Formula	Space group	Case	Functional	Remark	Result
palladium bismuth arsenide (Pd8Bi2As)	Pm	-	ML-DFT (r2SCAN)	-	enthalpy of formation -0.27 eV/atom
W(110) deposited on pseudobrookite-type Ta3N5(011)	-	-	ML-r2SCAN+rVV10 with HSE06 band edges	-	Schottky barrier Φn 0.26 eV
amorphous 46.3Sc2O3·50.7SiO2·3Al2O3	-	-	ML-hybrid DFT (HSE06)	a learned potential made the glass	predicted band gap (tail states included) 5.46 eV
Tl(0001) on LaScO3(100) (orthorhombic perovskite structure)	-	-	ML-r2SCAN+rVV10	this method failed a lab check	ideal work of separation 0.60 J m-2
OsAl2NbNd2O9	P2_1/c	at 300 K	ML-DFT (r2SCAN)	-	lattice thermal conductivity κl in the absence of isotopic disorder 5.7 W/m-K
Y6Ge2C(2-30) slab	P-1	-	ML-r2SCAN+rVV10	-	work function 3.23 eV
ordered In0.5Ga0.5P(112) slab	P-4m2	-	ML-DFT (r2SCAN)	-	ionisation energy 5.45 eV
NbN on GaAs(110)	-	-	ML-DFT (r2SCAN)	-	interface energy per unit area 0.81 J m-2
amorphous 51.7HfO2·27TiO2·12.4Ta2O5·9MgO	-	-	ML-r2SCAN+rVV10	a learned potential made the glass	density 7.55 g cm⁻³
ordered Mg0.5Zn0.5BeTe2(001) slab	I-42m	from the bulk band edges	ML-r2SCAN+rVV10	-	ionisation energy 5.47 eV
Cs16Si7CSe8S16	Cm	-	ML-r2SCAN+rVV10	-	predicted VBM–CBM gap 2.46 eV
amorphous 33.3La2O3·50.7SiO2·16HfO2	-	-	ML-DFT (r2SCAN)	a learned potential made the glass	static dielectric constant 15.8
a-SiO2/a-HfO2 interface with Gd–Ca oxide interlayer (cation ratio 50:50)	-	-	ML-DFT (r2SCAN)	a learned potential made the glass; this method failed a lab check; the HfO2 is largely crystalline	change in threshold voltage -0.698 V
FrN3H	P1	-	ML-HSEsol	-	predicted VBM–CBM gap 4.05 eV
potassium niobium selenide (K3NbSe4)	Pnma	F replacing Se (F_Se), in the growth that favours it most	ML-r2SCAN+rVV10 with HSE06 band edges	further charges may be stable	E_form (EF at midgap) 0.97 eV
BiMgO(SbO4)	P-1	-	ML-DFT (r2SCAN)	-	predicted VBM–CBM gap 3.33 eV